Estimates for ideal, clean interfaces

ML-predicted r²SCAN+rVV10 run on I-42m Cu2ZnSiTe4(001) on I-42m Cu2CdGeSe4(001) finished: work per unit area to separate the interface into two free surfaces = 0.67 J/m²
ML-predicted r²SCAN+rVV10 run on tetragonal Ta3B2(111)/rhombohedral RbTbSe2(10-11) (remark: this method failed a lab check: work of separation) finished: work per unit area to separate the interface into two free surfaces = 1.34 J/m²
ML-predicted r²SCAN+rVV10 run on cubic MgS(100)/scheelite-type CaWO4(001) finished: work per unit area to separate the interface into two free surfaces = 1.1 J/m²
ML-predicted r²SCAN+rVV10 run on orthorhombic ZrGe2(010)/cubic ScPtSb(110) (remark: this method failed a lab check: work of separation) finished: work per unit area to separate the interface into two free surfaces = 2.04 J/m²
ML-predicted r²SCAN+rVV10 run on α-Th(100)/cubic ScSb(100) finished: work per unit area to separate the interface into two free surfaces = 1.6 J/m²
ML-predicted r²SCAN+rVV10 run on cubic GaN(100)/tetragonal Sr2ZnN2(001) finished: work per unit area to separate the interface into two free surfaces = 2.25 J/m²
ML-predicted r²SCAN+rVV10 run on tetragonal TiAl3(001)/cubic CsPbCl3(100) (remark: this method failed a lab check: work of separation) finished: work per unit area to separate the interface into two free surfaces = 1.23 J/m²
ML-predicted r²SCAN+rVV10 run on tetragonal HgCdTe2(112) [zincblende (110)]/tetragonal BAsO4(100) finished: work per unit area to separate the interface into two free surfaces = 0.41 J/m²
ML-predicted r²SCAN+rVV10 run on Sr(111) on a rock salt-type TaC(001) substrate (remark: this method has passed no lab check, and failed one on pairs that react) finished: reversible work per unit area to separate the interface into two free surfaces = 1.45 J/m²
ML-predicted r²SCAN+rVV10 run on cubic CdF2(111)/monoclinic Ag2SiS3(10-1) finished: work per unit area to separate the interface into two free surfaces = 0.55 J/m²
ML-predicted r²SCAN+rVV10 run on orthorhombic NiSi(111)/orthorhombic CrB(010) finished: work per unit area to separate the interface into two free surfaces = 4.35 J/m²
ML-predicted r²SCAN+rVV10 run on B2 PrHg(110)/cubic RuSi(110) (remark: this method failed a lab check: work of separation) finished: work per unit area to separate the interface into two free surfaces = 2.83 J/m²
ML-predicted r²SCAN+rVV10 run on orthorhombic PtGeSe(010)/t-HfO2(101) finished: work per unit area to separate the interface into two free surfaces = 0.55 J/m²
ML-predicted r²SCAN+rVV10 run on cubic LaPt2(110)/tetragonal TiH2(112) finished: work per unit area to separate the interface into two free surfaces = 2.39 J/m²
ML-predicted r²SCAN+rVV10 run on bcc Cr(110)/face-centered cubic Ni(100) finished: work per unit area to separate the interface into two free surfaces = 5.36 J/m²
ML-predicted r²SCAN+rVV10 run on P63/mmc AuSn(0001) on Pm-3m LaCd(111) finished: work per unit area to separate the interface into two free surfaces = 3.11 J/m²
ML-predicted r²SCAN+rVV10 run on cubic TaIr3(110)/orthorhombic Ru2Si(001) finished: work per unit area to separate the interface into two free surfaces = 6.14 J/m²
ML-predicted r²SCAN+rVV10 run on cubic Pd16S7(110)/L12 TmIn3(110) finished: work per unit area to separate the interface into two free surfaces = 3.16 J/m²
ML-predicted r²SCAN+rVV10 run on Pm-3m YAg(110) on R32 Ni3S2(01-12) finished: work per unit area to separate the interface into two free surfaces = 3.15 J/m²
ML-predicted r²SCAN+rVV10 run on monoclinic ZrTe3(001)/Chevrel-phase Mo3Te4(11-20) finished: work per unit area to separate the interface into two free surfaces = 0.26 J/m²
ML-predicted r²SCAN+rVV10 run on P-3m1 PtTe2(0001) on Pnma BaCu2Se2(101) (remark: this method failed a lab check: work of separation) finished: work per unit area to separate the interface into two free surfaces = 0.45 J/m²
ML-predicted r²SCAN+rVV10 run on CaFe2O4-type SrY2O4(100)/orthorhombic SrZnO2(100) finished: work per unit area to separate the interface into two free surfaces = 2.4 J/m²
ML-predicted r²SCAN+rVV10 run on orthorhombic PdGe(011)/C15 PrPt2(100) finished: work per unit area to separate the interface into two free surfaces = 2.77 J/m²
ML-predicted r²SCAN+rVV10 run on tetragonal InGaAs2(001) [zincblende (100)]/cubic CdSe(110) finished: work per unit area to separate the interface into two free surfaces = 0.58 J/m²
ML-predicted r²SCAN+rVV10 run on 413 MAX phase AlTi4N3(0001)/rhombohedral SbI3(0001) (remark: this method failed a lab check: work of separation) finished: work per unit area to separate the interface into two free surfaces = 1.81 J/m²
ML-predicted r²SCAN+rVV10 run on Fm-3m TiN(100) on P63/mmc WB2(0001) finished: work per unit area to separate the interface into two free surfaces = 3.03 J/m²
ML-predicted r²SCAN+rVV10 run on monoclinic Ni3Sn4(001)/hexagonal Pt2Si3(10-10) finished: work per unit area to separate the interface into two free surfaces = 1.95 J/m²
ML-predicted r²SCAN+rVV10 run on orthorhombic Cu2SnTe3(101)/monoclinic V2O5(001) (remark: this method failed a lab check: work of separation) finished: work per unit area to separate the interface into two free surfaces = 0.73 J/m²
ML-predicted r²SCAN+rVV10 run on tetragonal Hf2Ge(101)/cubic Sr3SnO(100) finished: work per unit area to separate the interface into two free surfaces = 1.63 J/m²
ML-predicted r²SCAN+rVV10 run on CsCl-type PrMg(111)/CsCl-type TbMg(111) finished: work per unit area to separate the interface into two free surfaces = 2.46 J/m²
ML-predicted r²SCAN+rVV10 run on hexagonal ScB2(10-11)/orthorhombic FeAl3Si2(110) finished: work per unit area to separate the interface into two free surfaces = 2.94 J/m²
ML-predicted r²SCAN+rVV10 run on hexagonal Ti(10-10)/tetragonal YSi2(103) finished: work per unit area to separate the interface into two free surfaces = 3.37 J/m²